ML-r²SCAN predicts that a film of WSi3 on a-HfO2, with 2 O/nm² at the interface (remark: a learned potential made the glass; this method failed a lab check) has an effective work function (EWF) of 4.12 eV.
ML-r²SCAN predicts that a film of As3Al on a-Al2O3 (remark: a learned potential made the glass; this method failed a lab check) has an effective work function (EWF) of 4.09 eV.
ML-r²SCAN predicts that a film of Zr3Ca on a-SiO2 (remark: a learned potential made the glass; this method failed a lab check) has an effective work function (EWF) of 3.00 eV.
ML-r²SCAN predicts that a film of largely disordered LaSr on a-Al2O3 (remark: a learned potential made the glass; this method failed a lab check) has an effective work function (EWF) of 3.20 eV.
ML-r²SCAN predicts that crystalline HfTaC2 on amorphous Al2O3 (remark: a learned potential made the glass; this method failed a lab check) has an effective work function (EWF) of 3.75 eV.
ML-r²SCAN predicts that a film of crystalline Nb3Pt on a-HfO2, with 2 O/nm² at the interface (remark: a learned potential made the glass; this method failed a lab check) has an effective work function (EWF) of 3.97 eV.
ML-r²SCAN predicts that a film of Ta3Sc on a-SiO2 (remark: a learned potential made the glass; this method failed a lab check) has an effective work function (EWF) of 3.57 eV.
ML-r²SCAN predicts that a film of CuTc on a-Al2O3, with 4.5 O/nm² at the interface (remark: a learned potential made the glass; this method failed a lab check) has an effective work function (EWF) of 5.13 eV.
ML-r²SCAN gives a film of crystalline Zr3WN4 on a-Al2O3 (remark: a learned potential made the glass; this method failed a lab check) an effective work function (EWF) of 4.51 eV.
ML-r²SCAN predicts that Al3Ni on amorphous Al2O3 (remark: a learned potential made the glass; this method failed a lab check) has an effective work function (EWF) of 3.65 eV.
ML-r²SCAN predicts that a film of PdY on a-ZrO2 (remark: a learned potential made the glass; this method failed a lab check) has an effective work function (EWF) of 3.59 eV.
ML-r²SCAN gives a film of Au3Tl on a-ZrO2 (remark: a learned potential made the glass; this method failed a lab check) an effective work function (EWF) of 4.37 eV.
ML-r²SCAN gives crystalline TiN on amorphous HfO2 (remark: a learned potential made the glass; this method failed a lab check) an effective work function (EWF) of 3.67 eV.
ML-r²SCAN predicts that Al3Cd on amorphous Al2O3 (remark: a learned potential made the glass; this method failed a lab check) has an effective work function (EWF) of 3.60 eV.
ML-r²SCAN gives a film of NbSn on a-ZrO2 (remark: a learned potential made the glass; this method failed a lab check) an effective work function (EWF) of 4.29 eV.
ML-r²SCAN gives a film of crystalline CdNb on a-ZrO2, with 4.5 O/nm² at the interface (remark: a learned potential made the glass; this method failed a lab check) an effective work function (EWF) of 3.90 eV.
ML-r²SCAN predicts that a film of Mo3Ni on a-Al2O3, with 4.5 O/nm² at the interface (remark: a learned potential made the glass; this method failed a lab check) has an effective work function (EWF) of 4.59 eV.
ML-r²SCAN predicts that LaRe on amorphous Al2O3 (remark: a learned potential made the glass; this method failed a lab check) has an effective work function (EWF) of 3.32 eV.
ML-r²SCAN gives a film of AuLa on a-Al2O3 (remark: a learned potential made the glass; this method failed a lab check) an effective work function (EWF) of 3.43 eV.
ML-r²SCAN gives crystalline W3Rh on amorphous Al2O3 with 2 O/nm² between them (remark: a learned potential made the glass; this method failed a lab check) an effective work function (EWF) of 4.51 eV.
ML-r²SCAN gives a film of crystalline AlNb on a-ZrO2, with 2 O/nm² at the interface (remark: a learned potential made the glass; this method failed a lab check) an effective work function (EWF) of 3.74 eV.
ML-r²SCAN gives a film of Pb3Ti on a-HfO2 (remark: a learned potential made the glass; this method failed a lab check) an effective work function (EWF) of 3.83 eV.
ML-r²SCAN gives largely disordered Sr3Al on amorphous Al2O3 with 7 O/nm² between them (remark: a learned potential made the glass; this method failed a lab check) an effective work function (EWF) of 3.12 eV.
ML-r²SCAN gives a film of AuBi on a-Al2O3 (remark: a learned potential made the glass; this method failed a lab check) an effective work function (EWF) of 4.26 eV.
ML-r²SCAN predicts that a film of Zr3Sr on a-HfSiO4 (remark: a learned potential made the glass; this method failed a lab check) has an effective work function (EWF) of 3.63 eV.
ML-r²SCAN predicts that a film of largely disordered Cu3Zr on a-ZrO2, with 4.5 O/nm² at the interface (remark: a learned potential made the glass; this method failed a lab check) has an effective work function (EWF) of 3.82 eV.
ML-r²SCAN predicts that crystalline Hf3Ta on amorphous HfO2 (remark: a learned potential made the glass; this method failed a lab check) has an effective work function (EWF) of 3.59 eV.
ML-r²SCAN predicts that a film of crystalline NbVC2 on a-HfSiO4 (remark: a learned potential made the glass; this method failed a lab check) has an effective work function (EWF) of 4.56 eV.
ML-r²SCAN predicts that a film of crystalline Nb3YN4 on a-ZrO2 (remark: a learned potential made the glass; this method failed a lab check) has an effective work function (EWF) of 3.56 eV.
ML-r²SCAN predicts that a film of Mg3Fe on a-HfO2 (remark: a learned potential made the glass; this method failed a lab check) has an effective work function (EWF) of 3.25 eV.
ML-r²SCAN predicts that a film of crystalline MoTa on a-HfO2 (remark: a learned potential made the glass; this method failed a lab check) has an effective work function (EWF) of 3.89 eV.
ML-r²SCAN predicts that Hf3Ca on amorphous HfO2 (remark: a learned potential made the glass; this method failed a lab check) has an effective work function (EWF) of 3.26 eV.